These calculated values have been blurred a little, so none is exact.

With the approximate DFT-r2SCAN functional, the unrelaxed work of separation for largely disordered HfNi on amorphous ZrO2 with 4.5 O/nm² between them (remark: a learned potential made the glass) works out to 3.78 J m-2.
Property: unrelaxed work of separation; system: the Ir<sub>3</sub>Co/amorphous HfO<sub>2</sub> interface (remark: a learned potential made the glass); approximate DFT-r2SCAN value: 1.52 J m-2.
For the unrelaxed work of separation for the Nb<sub>3</sub>Co/amorphous SiO<sub>2</sub> interface (remark: a learned potential made the glass), the approximate DFT-r2SCAN value is 2.66 J m-2.
For reference, the approximate DFT-r2SCAN unrelaxed work of separation for crystalline Ti3ZrN4 on amorphous HfO2 (remark: a learned potential made the glass) is about 1.66 J m-2.
The approximate r2SCAN+rVV10 data give the unrelaxed work of separation W<sub>sep</sub> for the Sb(0001)/α-In<sub>2</sub>Se<sub>3</sub> monolayer (octahedral In down) junction as about 0.16 J m-2.
The approximate r2SCAN+rVV10 prediction for the unrelaxed work of separation W<sub>sep</sub> of the Ag(111)/SnO monolayer junction is about 0.88 J m-2.
The entry for the Nb<sub>2</sub>CS<sub>2</sub>/TiS<sub>3</sub> monolayer junction records the approximate r2SCAN+rVV10 unrelaxed work of separation W<sub>sep</sub> as about 0.52 J m-2.
Turning to the Nb<sub>2</sub>CS<sub>2</sub>/MoSSe monolayer (S side down) junction, the approximate r2SCAN+rVV10 unrelaxed work of separation W<sub>sep</sub> amounts to 0.18 J m-2.
The predicted unrelaxed work of separation W<sub>sep</sub> for the Cu<sub>3</sub>Au(111)/ZrSe<sub>3</sub> monolayer junction (remark: the sheet didn't stay whole), using approximate r2SCAN+rVV10, is 1.67 J m-2.
The value we adopt for the approximate DFT-r2SCAN unrelaxed work of separation of the crystalline NbAlN<sub>2</sub>/amorphous HfO<sub>2</sub> interface, with 4.5 O/nm² at the interface (remark: a learned potential made the glass) is 4.9 J m-2.
The approximate r2SCAN+rVV10 unrelaxed work of separation W<sub>sep</sub> for the Ga(010)/h-BN monolayer junction is about 0.13 J m-2.
For largely disordered Ta3Ba on amorphous ZrO2 with 7 O/nm² between them (remark: a learned potential made the glass), we find the approximate DFT-r2SCAN unrelaxed work of separation to be about 3.2 J m-2.
The unrelaxed work of separation for CoTc on amorphous ZrO2 (remark: a learned potential made the glass), according to approximate DFT-r2SCAN, is about 2.67 J m-2.
If you need the unrelaxed work of separation for NiTa on amorphous ZrO2 (remark: a learned potential made the glass), approximate DFT-r2SCAN gives 3.3 J m-2.
The predicted unrelaxed work of separation W<sub>sep</sub> for the Ti(11-20)/α-In<sub>2</sub>Se<sub>3</sub> monolayer (octahedral In down) junction (remark: the sheet didn't stay whole), using approximate r2SCAN+rVV10, is 7.16 J m-2.
The approximate r2SCAN+rVV10 result for the unrelaxed work of separation W<sub>sep</sub> of the graphite/GaTe monolayer junction is about 0.33 J m-2.
As for the Pb(111)/InSe monolayer junction, the unrelaxed work of separation W<sub>sep</sub> with approximate r2SCAN+rVV10 comes out at about 0.2 J m-2.
Modelling the crystalline Ti<sub>3</sub>Ir/amorphous HfO<sub>2</sub> interface, with 2 O/nm² at the interface (remark: a learned potential made the glass) with approximate DFT-r2SCAN, one finds that the unrelaxed work of separation is 4.16 J m-2.
